ML estimates

Q: What does ML-r2SCAN give for the (010) surface plane of Ca₃UN₄ (P2/c)?
A: The ionization potential is 3.08 eV.

Task: estimate the ML-r2SCAN+U+rVV10 result for the (100) surface plane of ZrGeTe₄ (Cmc2₁).
Answer: ionization potential 4.88 eV

Q: What does ML-r2SCAN give for the (010) surface plane of In₂Al₃As₅ (Cmc2₁)?
A: The ionization potential is 5.35 eV.

Task: estimate the ML-r2SCAN+rVV10 result for the (100) surface plane of C₁₈H₄CuF₁₀N₂O₄ (P1̄).
Answer: ionization potential 6.29 eV

Q: What does ML-r2SCAN give for the (101̄) surface plane of Ti₂NbIn₃MoO₁₁ (P1̄)?
A: The ionization potential is 4.80 eV.

Task: estimate the ML-r2SCAN result for the (100) surface plane of Li₂TaAlO₆ (Imm2).
Answer: ionization potential 6.08 eV

Task: estimate the ML-r2SCAN result for the (010) surface plane of H₈Si₉C₄O₁₅F₆ (P1).
Answer: ionization potential 6.89 eV

Q: What does ML-r2SCAN+U give for the (110) surface plane of Mg₂MoO₄ (P4₁22)?
A: The ionization potential is 4.32 eV.

Q: What does ML-r2SCAN give for the (001) surface plane of K₂S₂O₇ (C2)?
A: The ionization potential is 6.86 eV.

Task: estimate the ML-r2SCAN+rVV10 result for the (102) surface plane of MgZn₅Te₄SeS (I4̄2m).
Answer: ionization potential 5.71 eV

Task: estimate the ML-r2SCAN+rVV10 result for the (1̄11) surface plane of C₂₄H₂₂N₄O₆ (P1̄).
Answer: ionization potential 5.58 eV

Task: estimate the ML-r2SCAN+rVV10 result for the (101) surface plane of Rb₃TaO₄ (Pnma).
Answer: ionization potential 4.18 eV

Q: What does ML-r2SCAN give for the (211) surface of InSc3S6 (Ia-3)?
A: The ionization potential is 6.18 eV.

Task: estimate the ML-r2SCAN result for the (311̄) surface plane of Sb₂TeS₂ (C2/m).
Answer: ionization potential 5.34 eV

Task: estimate the ML-r2SCAN+D4 result for the (100) surface plane of Ca₂Cu(PO₄)₂ (P1̄).
Answer: ionization potential 6.62 eV

Q: What does ML-r2SCAN give for the (110) surface of Cs2PbBi (I41/a)?
A: The ionization potential is 2.05 eV.

Task: estimate the ML-r2SCAN+rVV10 result for the (100) surface plane of Se₄As₂Te (I4̄2d).
Answer: ionization potential 5.36 eV

Q: What does ML-r2SCAN give for the (10-17) surface of Na5ICl4 (R-3m)?
A: The ionization potential is 5.38 eV.

Task: estimate the ML-r2SCAN result for the (011) surface of Ag2ZnO2 (Immm).
Answer: ionization potential 5.47 eV

Q: What does ML-r2SCAN give for the (011) surface plane of CsBaPS₄ (Pnma)?
A: The ionization potential is 4.73 eV.

Q: What does ML-r2SCAN give for the (201) surface plane of Y₈MnLa₇O₂₄ (P1̄)?
A: The ionization potential is 4.40 eV.

Task: estimate the ML-r2SCAN result for the (10-1) surface of C13H14O5 (P21).
Answer: ionization potential 5.61 eV

Q: What does ML-r2SCAN+rVV10 give for the (110) surface plane of ZnFe₂GeN₄ (I4̄)?
A: The ionization potential is 5.16 eV.

Task: estimate the ML-r2SCAN result for the (213̄4) surface plane of RaCu₆HgIn₆O₁₄ (R3̄).
Answer: ionization potential 4.49 eV